Machine-learning estimates, not calculations

With ML-predicted r²SCAN+rVV10, we obtain for the TmAu (111) [Pm3̄m]/Tb (0001) [P6₃/mmc] interface a W_sep of 2.6 J/m^2. Calculations on the Ti₂O (0001) [P3̄m1]/ZnS (0001)A [P6₃mc] interface with ML-predicted r²SCAN+rVV10 (remark: this method failed a lab check: work of separation) yield a W_sep of 2.4 J/m^2. With ML-predicted r²SCAN+rVV10, we obtain for the Ni₃Ge (111) [Pm3̄m]/Cu (100) [Fm3̄m] interface a W_sep of 3.4 J/m^2. With ML-predicted r²SCAN+rVV10, we obtain for Cmcm ScGe2(010) on I4/m Hf5Te4(110) a W_sep of 1.6 J/m^2. Calculations on the TaAs (103) [I4₁md]/Ti (101̄1) [P6₃/mmc] interface with ML-predicted r²SCAN+rVV10 yield a W_sep of 4 J/m^2. With ML-predicted r²SCAN+rVV10, we obtain for Pm-3m NbRh3(100) on Fm-3m Rh(100) a W_sep of 6.6 J/m^2. With ML-predicted r²SCAN+rVV10, we obtain for the Li (100) [Im3̄m]/Hf₅Te₄ (110) [I4/m] interface a W_sep of 0.9 J/m^2. With ML-predicted r²SCAN+rVV10, we obtain for the Cu₃Sn (001) [Pmmn]/Cd (101̄0) [P6₃/mmc] interface a W_sep of 1.5 J/m^2. With ML-predicted r²SCAN+rVV10, we obtain for I-42d CuGaS2(101) on Fm-3m SrO(100) a W_sep of 0.6 J/m^2. Calculations on the V₃Sn (100) [Pm3̄n]/CdCN₂ (011̄2) [R3̄m] interface with ML-predicted r²SCAN+rVV10 (remark: this method failed a lab check: work of separation) yield a W_sep of 1.6 J/m^2. Calculations on R-3m NaErS2(0001) on P-3m1 TiS2(0001) with ML-predicted r²SCAN+rVV10 yield a W_sep of 0.4 J/m^2. With ML-predicted r²SCAN+rVV10, we obtain for the Ir₃Si (001) [I4/mcm]/MgPd (100) [Pm3̄m] interface a W_sep of 3.6 J/m^2. With ML-predicted r²SCAN+rVV10, we obtain for the TiTc (100) [Pm3̄m]/CuAu₃ (110) [Pm3̄m] interface a W_sep of 3.9 J/m^2. With ML-predicted r²SCAN+rVV10, we obtain for the NbB (001) [Cmcm]/In (101) [I4/mmm] interface a W_sep of 2.5 J/m^2. Calculations on the Cu₂CdSnTe₄ (101) [I4̄2m]/SnSb₂Te₄ (0001) [R3̄m] interface with ML-predicted r²SCAN+rVV10 yield a W_sep of 0.3 J/m^2. With ML-predicted r²SCAN+rVV10, we obtain for the Ta₃S₂ (010) [Aem2]/ZrW₂ (100) [Fd3̄m] interface a W_sep of 2.3 J/m^2. With ML-predicted r²SCAN+rVV10, we obtain for the NiB (010) [Cmcm]/ScPt (110) [Pm3̄m] interface a W_sep of 2.8 J/m^2. With ML-predicted r²SCAN+rVV10, we obtain for the PdCu₃ (110) [Pm3̄m]/Sr₃BiN (110) [Pm3̄m] interface (remark: this method failed a lab check: work of separation) a W_sep of 2 J/m^2. With ML-predicted r²SCAN+rVV10, we obtain for the Zn (0001) [P6₃/mmc]/SrPd₅ (0001) [P6/mmm] interface a W_sep of 3.4 J/m^2. With ML-predicted r²SCAN+rVV10, we obtain for Au (111)/tugarinovite-type WO₂ (100) (remark: this method has passed no lab check, and failed one on pairs that react) a W_sep of 1.3 J/m^2. Calculations on the Zr₃Al₃C₅ (0001) [P6₃/mmc]/Nb₅Ge₃ (101) [I4/mcm] interface with ML-predicted r²SCAN+rVV10 yield a W_sep of 2.8 J/m^2. Calculations on the La₂O₃ (0001) [P3̄m1]/PdSe (100) [P4₂/mbc] interface with ML-predicted r²SCAN+rVV10 yield a W_sep of 0.9 J/m^2. Calculations on the Ta₂B (101) [I4/mcm]/Al (111) [Fm3̄m] interface with ML-predicted r²SCAN+rVV10 yield a W_sep of 3.7 J/m^2. With ML-predicted r²SCAN+rVV10, we obtain for the BeSe (110) [F4̄3m]/Rh₂O₃ (001) [Pbcn] interface a W_sep of 2 J/m^2. With ML-predicted r²SCAN+rVV10, we obtain for the ThO₂ (110) [Fm3̄m]/BaSnO₃ (100) [Pm3̄m] interface a W_sep of 1.6 J/m^2. With ML-predicted r²SCAN+rVV10, we obtain for Fe (110)/Sr-terminated orthorhombic perovskite-type SrZrO₃ (101) (remark: this method failed a lab check: a work of adhesion's change between two substrates) a W_sep of 1.1 J/m^2. With ML-predicted r²SCAN+rVV10, we obtain for the Cu₃NbS₄ (100) [P4̄3m]/Cu₂WS₄ (001) [I4̄2m] interface a W_sep of 0.7 J/m^2. Calculations on Pm-3m TbHg(111) on R-3c Al2O3(0001) with ML-predicted r²SCAN+rVV10 (remark: this method failed a lab check: work of separation) yield a W_sep of 2.1 J/m^2. With ML-predicted r²SCAN+rVV10, we obtain for the YGe₃ (010) [Cmcm]/TaB₂ (101̄2) [P6/mmm] interface a W_sep of 3.3 J/m^2. With ML-predicted r²SCAN+rVV10, we obtain for P63/mmc NiSb(10-10) on Fm-3m CaF2(111) (remark: this method failed a lab check: work of separation) a W_sep of 0.2 J/m^2. Calculations on I41/amd ThCl4(001) on R-3m CuGaO2(01-12) with ML-predicted r²SCAN+rVV10 yield a W_sep of 0.6 J/m^2. With ML-predicted r²SCAN+rVV10, we obtain for the Co (0001) [P6₃/mmc]/ZrIr₃ (111) [Pm3̄m] interface a W_sep of 4.5 J/m^2.